Machine-learning estimates

1. C₂₆H₂₆O₂N₁₀Si₁₄(012) slab (No. 2): ML-r²SCAN+D4 γ_surf 0.20 J m⁻²
2. FeSi₆Ni₂ (No. 5): ML-r2SCAN predicted bandgap 0.00 eV